IrPdSb in Pnma by ML-r²SCAN => incompressibility 181 GPa
ordered Mg0.25Hg0.25Cd0.5S in No. 121, v_{Cd}, growth conditions giving the lowest defect formation energy by ML-r²SCAN+rVV10 with HSE06 band edges (remark: further charges may be stable) => formation energy (E_F = E_g/2) 2.2 eV
Ca3HfZr2N6 in No. 12, Fe_{Hf}, growth conditions giving the lowest defect formation energy by ML-r²SCAN with HSE06 band edges (remark: further charges may be stable) => formation energy (E_F = E_g/2) 2.4 eV
YNiBi (110)/Ge2Sb2Te5 (0001) by ML-r²SCAN+rVV10 with HSE06 band edges => valence band discontinuity ΔE_v (positive if higher in YNiBi) 0.4 eV
Mo3Nb on amorphous SiO2 by ML-r²SCAN (remark: a learned potential made the glass; this method failed a lab check) => effective work function (EWF) 4.0 eV
junction between Si1−xGex (x = 0.125) and Si1−xGex (x = 0.3125) on Si(001) by ML-HSE06 + spin-orbit coupling (remark: this method failed a lab check) => valence band discontinuity ΔE_v (positive if higher in Si0.875Ge0.125) -0.2 eV
K2NiO2 in I4/mmm, N on O's site by ML-r²SCAN with HSE06 band edges (remark: further charges may be stable) => trap level E_t − E_v (0/-) 2.8 eV
YIr2/ZnS (001) contact by ML-r²SCAN with HSE06 band edges (remark: this method failed a lab check) => n-type barrier height 0.9 eV